At the ML-r2SCAN level, an amorphous SiO2/HfO2 gate stack with 50% Lu–50% Po oxide dipole layer (remark: a learned potential made the glass; this method failed a lab check; the HfO2 is largely crystalline) shows a ΔVt of -0.696 V.